Q: What does ML-r²SCAN give for Zn2(PO4)F (space group C2/c)?
A: The incompressibility is 128 GPa.

Task: estimate the ML-r²SCAN result for Al3Fe20Ir15Rh2 (space group Immm).
Answer: formation energy per atom -0.3 eV per atom